A machine-learned model estimated all of the following values to approximate the stated functional; they are not calculations or measurements. Some random noise has been added.

The ML-estimated r2SCAN value of the interface segregation energy for one fluorine atom in an interstitial position in the interfacial region of ZrVSi/SiGe(110) (remark: an idealized interface) is about -1.6 eV.
Entry for the (Ta_i + Ti_Si) complex in Si: ML-estimated HSE06 complex binding energy (neutral defects, energy cost of separating the pair) = 1.7 eV.
When the Y–Cu complex (Y_Si–Cu_i) in zinc-blende SiGe (ordered alloy phase) is treated with ML-estimated HSE06, the binding energy (positive if they attract) (between neutral defects) is about 2.6 eV.
The ML-estimated r2SCAN number for the segregation energy (best interface site versus semiconductor bulk, negative values favour pile-up) of LaSi2 on SiGe(100) with a single indium atom replacing Si at the interface (remark: an idealized interface) is -0.8 eV.
For the interfacial work of separation of Tl(0001) deposited over 2.4 atoms of chlorine per square nanometre on W2C(101) (remark: this method has passed no lab check, and failed one on pairs that react), ML-estimated r2SCAN+rVV10 yields about 1.3 J/m2.
Our ML-estimated HSE06 estimate of the E_bind (positive means attraction) for neutral pair from neutral constituents for a P–Ba defect pair (PAl–BaAl) in zinc-blende AlAs is about 1.8 eV.
Q: What is the ML-estimated r2SCAN relaxed film-substrate work of separation for the Cu(001)/TaB(111) boundary decorated with 3/4 ML of hydrogen (remark: not checked against measurements)? A: 1.74 J/m2.
Evaluating the interstitial trapping energy for the MgV complex in elemental silicon with one chromium atom in an interstitial position attached (remark: all defects neutral) with ML-estimated HSE06 gives about 2.38 eV.
